Task: estimate the ML-r²SCAN result for VNbSn₂B₄O₆N₄(2-1-12) in No. 149.
Answer: γ_surf 1.28 J/m²

Q: What does ML-RPBE give for SnHgAg₂Se₃S(110) in No. 8?
A: The E_ads(H) from RPBE is 0.50 eV.

Q: What does ML-r²SCAN+rVV10 give for monolayer SnS2 on Td-WTe2?
A: The unrelaxed work of adhesion is 0.24 J/m².

Q: What does ML-r²SCAN with HSE06 band edges give for substitutional cobalt on the magnesium site in MgNa₂Si₅O₁₂ clinopyroxene (in the growth that favours it most) (remark: further charges may be stable)?
A: The midgap formation energy is 0.33 eV.

Q: What does ML-PBEsol give for Au2InAs in Pmmn?
A: The ΔE_f is -0.11 eV atom⁻¹.

Q: What does ML-r²SCAN give for Ti5Fe6Al in Immm?
A: The modulus of rigidity (G) is 122 GPa.

Q: What does ML-r²SCAN+rVV10 give for a TiO₂(100) (P4₂/mnm)/grossite CaAl₄O₇(110) stack (remark: this method failed a lab check)?
A: The work of separation W_sep is 1.47 J/m².

Q: What does ML-r²SCAN+rVV10 give for amorphous Nb42La38Hf20 oxide (remark: a learned potential made the glass)?
A: The Young's modulus of elasticity is 87 GPa.

Q: What does ML-r²SCAN give for Au₆Pd₂Nb in No. 12?
A: The average linear thermal expansion coefficient at 300 K is 14.1 ppm/K.

Task: estimate the ML-r²SCAN+U result for NiBeO₂(100) in No. 44.
Answer: E_vac − E_VBM 5.56 eV

Q: What does ML-r²SCAN with HSE06 band edges give for an interstitial calcium atom in BaMg₃C₄O₁₂ in No. 155 (in the growth that favours it most) (remark: further charges may be stable)?
A: The midgap formation energy is 5.70 eV.

Task: estimate the ML-HSE06 result for amorphous Te-As-Ga (38 at.% As and 15 at.% Ga, balance Te) (remark: a learned potential made the glass).
Answer: estimated E_gap (excl. tail states) 1.43 eV

Q: What does ML-r²SCAN give for In₈Zn₆PbSe₂₀(100) in No. 82?
A: The γ_surf is 0.43 J/m².

Q: What does ML-r²SCAN give for the (20-1) surface of Li5Cu6Al in P2/m?
A: The γ_surf is 0.99 J/m².

Task: estimate the ML-r²SCAN result for Zr₃Cd₂O₈ in No. 12.
Answer: average linear thermal expansion coefficient at 300 K 6.1 ppm/K

Q: What does ML-r²SCAN+rVV10 give for PbBeBr4 in I41/amd?
A: The ΔE_f is -1.07 eV atom⁻¹.